Surrogate-model predictions

1. w-AlN, Lu(Al)–Li(Al) pair: ML-DFT-HSE06 binding energy (positive if they attract) (Fermi level at the conduction band's bottom) 0.19 eV
2. α-quartz SiO2 in P3221, Zn on Si's site next to interstitial H: ML-DFT-HSE06 binding energy (positive if they attract) (Zn_Si(-2) + H_i(+1) → Zn_Si–H_i(-1)) 3.46 eV
3. diamond-cubic Ge in Fd-3m, N on Ge's site next to Te on Ge's site: ML-estimated DFT-HSE06 binding energy (positive if they attract) (N_Ge(-1) + Te_Ge(+2) → N_Ge–Te_Ge(+1)) 1.77 eV
4. zinc-blende GaP in F-43m, Sn on Ga's site next to a vacancy of P: ML-estimated DFT-HSE06 binding energy (positive if they attract) (between neutral defects) 2.38 eV
5. wurtzite GaN, Nᵢ–Cuᵢ pair: ML-DFT-HSE06 binding energy (positive if they attract) (Cu_i(+1) + N_i(+1) → Cu_i–N_i(+2)) -0.06 eV
6. diamond cubic Si, Mnᵢ–Clᵢ pair: ML-predicted DFT-HSE06 binding energy (positive if they attract) (Cl_i(+1) + Mn_i(0) → Cl_i–Mn_i(+1)) 0.99 eV
7. zincblende Si₀.₅Ge₀.₅ in F-43m, #216, P(Si)–F(Ge) pair, ordered alloy structure: estimated DFT-HSE06 binding energy (positive if they attract) (F_Ge(0) + P_Si(+1) → F_Ge–P_Si(+1)) 1.06 eV
8. cubic ZnS, Ta(Zn)–Ag(Zn) pair: ML-estimated DFT-HSE06 binding energy (positive if they attract) (Ag_Zn(0) + Ta_Zn(+1) → Ag_Zn–Ta_Zn(+1)) 0.18 eV
9. rutile SnO2 in P42/mnm, C on O's site next to Cd on Sn's site: surrogate DFT-HSE06 binding energy (positive if they attract) (between neutral defects) 5.98 eV
10. α-SnO in P4/nmm, #129, Te(O)–N(O) pair: ML-estimated DFT-HSE06 binding energy (positive if they attract) (between neutral defects) 0.4 eV
11. 2H-WS₂ in P6₃/mmc, #194, Cuᵢ–Hf(W) pair: ML-estimated DFT-HSE06 binding energy (positive if they attract) (Hf_W(-2) + Cu_i(+1) → Hf_W–Cu_i(-1)) 1.25 eV
12. ceria (CeO₂), Sn(Ce)–Al(Ce) pair: ML-estimated DFT-HSE06 binding energy (positive if they attract) (Al_Ce(+2) + Sn_Ce(0) → Al_Ce–Sn_Ce(+2)) 0.54 eV
13. beta-Ga2O3 in C2/m, Ag on Ga's site next to interstitial N: surrogate DFT-HSE06 binding energy (positive if they attract) (Ag_Ga(0) + N_i(+1) → Ag_Ga–N_i(+1)) 1.46 eV
14. monoclinic HfO₂ in P2₁/c, #14, Na(Hf)–La(Hf) pair: ML-predicted DFT-HSE06 binding energy (positive if they attract) (La_Hf(-1) + Na_Hf(0) → La_Hf–Na_Hf(-1)) 0.88 eV
15. bixbyite In2O3 in Ia-3, S on O's site next to Zr on In's site: ML-predicted DFT-HSE06 binding energy (positive if they attract) (Fermi level at mid-gap) -0.72 eV
16. MgO in Fm-3m, La on Mg's site next to interstitial H: ML-DFT-HSE06 binding energy (positive if they attract) (Fermi level at mid-gap) -0.36 eV